Machine-learning estimates, not calculations

Formula, Case, Method, Binding energy (positive if they attract) (Ca_Al(-1) + Fe_Al(-1) → Ca_Al–Fe_Al(-2)) [eV]
wurtzite AlN, nearest-neighbor pair of iron substituting for aluminum and calcium at an aluminum site, ML-predicted HSE06, -0.43